Surrogate-model predictions

Formula & Theory & Remark & Result \\
\hline
tetragonal Nb$_{5}$Ge$_{3}$(110) grown on B2 NdCd(100) & ML-predicted r2SCAN+rVV10 & - & work of interfacial separation 2.97 J m⁻² \\
CsCl-type PrMg(110) grown on hexagonal TlInS$_{2}$(0001) & ML-predicted r2SCAN+rVV10 & this method failed a lab check: work of separation & work of interfacial separation 0.77 J m⁻² \\
C49 HfGe$_{2}$(010) grown on hexagonal WB$_{2}$(0001) & ML-predicted r2SCAN+rVV10 & - & work of interfacial separation 4.55 J m⁻² \\
trigonal Ti$_{2}$O(10$\bar{1}$0) grown on cubic SrTl(111) & ML-predicted r2SCAN+rVV10 & - & work of interfacial separation 2.47 J m⁻² \\
Tl(0001)/corundum-type Al$_{2}$O$_{3}$(0001) & ML-predicted r2SCAN+rVV10 & this method failed a lab check: a work of adhesion's change between two substrates & work of separation (WoS) 0.64 J m⁻² \\
orthorhombic HfSi$_{2}$(021) grown on orthorhombic TiSi(210) & ML-predicted r2SCAN+rVV10 & - & work of interfacial separation 2.44 J m⁻² \\
face-centered cubic Al(110) grown on chalcopyrite MgGeAs$_{2}$(100) & ML-predicted r2SCAN+rVV10 & this method failed a lab check: work of separation & work of interfacial separation 1.22 J m⁻² \\
P4/mbm YB4(110) on P6/mmm MgB2(0001) & ML-predicted r2SCAN+rVV10 & - & work of interfacial separation 3.74 J m⁻² \\
P21/c As2Se3(010) on Fm-3m BaF2(110) & ML-predicted r2SCAN+rVV10 & - & work of interfacial separation 0.35 J m⁻² \\
hexagonal VP(10$\bar{1}$0) grown on hexagonal AuSn(10$\bar{1}$1) & ML-predicted r2SCAN+rVV10 & - & work of interfacial separation 1.45 J m⁻² \\
Pm-3m MgAg(100) on Pnma Sr3SiO(010) & ML-predicted r2SCAN+rVV10 & this method failed a lab check: work of separation & work of interfacial separation 0.96 J m⁻² \\
cubic PbS(110) grown on cubic NaBr(110) & ML-predicted r2SCAN+rVV10 & - & work of interfacial separation 0.72 J m⁻² \\